Machine-learning estimates for known or invented materials (not calculations)

Calculations on AsS2Y3 (space group #71) with ML-r²SCAN yield a plasma energy ħω_p (r2SCAN) of 5.36 eV.
With ML-r2SCAN+U and HSE06, we obtain for CaCrLaO6Ti (space group #7) a static k value of 28.8.
Calculations on cubic Ba2MgWO6(100) on antifluorite Mg2Si(110) with ML-r2SCAN+rVV10 (remark: this method failed a lab check) yield a separation work of 1.20 J/m2.
Calculations on MoO6Si2Ti (space group #61) with ML-HSE yield a predicted electronic band gap of 2.12 eV.
With ML-r2SCAN+rVV10 with HSE06 band edges, we obtain for tetragonal Si3Ge(210) [diamond structure (310)] contacted by fcc Pt(100), lattice match 4 (remark: this method failed a lab check) an electron barrier height of 0.55 eV.
With ML-r²SCAN, we obtain for Ca2Cu5Zn4 (space group #69) an incompressibility of 79 GPa.
With ML-r²SCAN, we obtain for K2Zr(IO3)6 (space group R-3) an electron effective mass m* of 2.43 m₀.
Calculations on the AgCa2Ga3 (20-1) surface (space group #8) with ML-r²SCAN yield a surface energy per unit area of 0.73 J/m2.
With ML-r²SCAN, we obtain for Zr2V3Al (space group R-3m) an E_f of -0.14 eV atom⁻¹.
With ML-r²SCAN, we obtain for amorphous Zr59N41 at 2.467 g/cm³ (remark: a learned potential made the glass) a dielectric constant κ (static) of 17.8.
Calculations on a-Fe48B33Co19 with ML-r²SCAN (remark: a learned potential made the glass; the modulus is about 15% above a fully relaxed glass's) yield a Young modulus of 210 GPa.
Calculations on melt-quenched amorphous S38La31Sb16As15 with ML-r2SCAN+rVV10 (remark: a learned potential made the glass) yield a mass density of 5.46 g cm⁻³.